We used a machine-learned model to estimate what the named method would give for every value below; these are not calculations or measurements. Some random noise has been added.

Method: ML-HSE06; property: E_b (neutral defects, > 0 is attractive); structure: the Au_Ge–Ta_i pair in zincblende Si0.5Ge0.5 (#216, modeled as an ordered alloy); value: 1.52 eV.
For the capture energy (drop in energy on adding one neutral interstitial to the neutral cluster) of one N atom in an interstitial position attached to a vacancy decorated with four Zn on adjacent substitutional sites in elemental silicon, ML-HSE06 yields 1.77 eV.
ML-HSE06 | the defect in diamond-cubic Ge (Fd-3m) made by adding a single W interstitial to a monovacancy with three S substituted in its first shell | trap binding energy (last interstitial only, all species neutral, positive if trapped) | about 2.2 eV
Evaluating the interstitial detachment energy (cost of moving the added interstitial far from the cluster, all species neutral) for the defect in diamond-cubic germanium (Fd-3m) made by adding the S interstitial to a vacancy with four P on neighbouring lattice sites with ML-HSE06 gives 1.70 eV.
The ML-HSE06 prediction for the E_bind (positive means attraction) for neutral defects of the strontium–sulfur complex (SrSi–SGe) in zinc-blende Si0.5Ge0.5 (an ordered alloy) is 3.3 eV.
What does ML-HSE06 give for the pair binding energy for neutral defects (positive means attraction) of Sc on a lattice site next to a C interstitial defect in Si? 2.64 eV.
Estimated binding energy Eb (energy released on pairing) for neutral pair from neutral constituents for Al on Si's site next to S on Si's site in zinc-blende SiGe (F-43m, an ordered alloy) (ML-HSE06): about 0.79 eV.
For the complex formed by a Sc interstitial defect and an O interstitial defect in elemental silicon-I, the E_bind for neutral pair from neutral constituents (positive if bound) expected from ML-HSE06 is 0.6 eV.
Note on a Zr–Pd defect pair (Zr_{Ge}–Pd_{i}) in zinc-blende SiGe (ordered arrangement of the alloy atoms): binding energy of the complex for neutral defects (positive if bound) with ML-HSE06 is 2.39 eV.
